1. Cu6AuZn5 [#71]: ML-r²SCAN formation enthalpy -0.10 eV/atom
2. NaKSn2O3 [#198]: ML-r2SCAN+rVV10 formation enthalpy -1.59 eV/atom
3. LaPdSi [P213]: ML-r²SCAN formation enthalpy -0.96 eV/atom
4. Be4TiN4 [#63]: ML-r²SCAN formation enthalpy -1.21 eV/atom
5. YbSc4Se5 [C2/m]: ML-r²SCAN formation enthalpy -1.89 eV/atom
6. TcAg2Zn [#166]: ML-r²SCAN formation enthalpy 0.13 eV/atom
7. Na2Se3 [Fdd2]: ML-r2SCAN+U formation enthalpy -0.78 eV/atom
8. CuHfF6 [#1]: ML-r2SCAN+U formation enthalpy -3.25 eV/atom
9. Y4Al2V17Bi [#38]: ML-r²SCAN formation enthalpy -0.04 eV/atom
10. ZnBrF [#19]: ML-r2SCAN+rVV10 formation enthalpy -1.76 eV/atom
11. CuAl3 [Pnma]: ML-r²SCAN formation enthalpy -0.09 eV/atom
12. Al2GeTe2 [#156]: ML-r2SCAN+rVV10 formation enthalpy -0.33 eV/atom
13. Ca2TiPd2Au3 [Cmmm]: ML-r²SCAN formation enthalpy -0.67 eV/atom
14. TaCuOsGa [#216]: ML-r²SCAN formation enthalpy -0.14 eV/atom
15. InSiBSe5 [#1]: ML-r2SCAN+rVV10 formation enthalpy -0.41 eV/atom
16. Na2AlIn7Ge5Cl [#6]: ML-GGA-PBEsol formation enthalpy -0.17 eV/atom